According to ML-DFT (r2SCAN), Zr in the Rh matrix (T = 650 K) has a free energy of grain boundary segregation of -0.55 eV.

According to ML-r2SCAN+rVV10, averaged at 300 K, Ga₃Tc₂Cl₁₀F₁₃ (P2₁2₁2) has a ⟨mh*⟩ of 13.1 m_0.